- calcium antimonide (Ca3Sb2) [Pnma]: ML-r²SCAN (remark: without LO-TO splitting) top optical phonon 225 cm-1
- junction between strontium hafnate and bismuth scandate, pseudomorphic on Ba0.5Pb0.5Zr0.5Ge0.5O3(001): an ML model of a dielectric-dependent hybrid+SOC (remark: this method failed a lab check) electron barrier from the first layer into the second -1.6 eV
- SbIr2Al3 [P6/mmm], (20-21)-oriented surface: an ML model of the study of adsorption in HSE06+D4 (starting from r2SCAN's structures) adsorption energy of H by HSE06+D4 -0.7 eV
- Si0.48Sn0.37Ta0.15O2.08 glass: ML-r2SCAN+rVV10 (remark: a learned potential made the glass) formation energy -2.5 eV/atom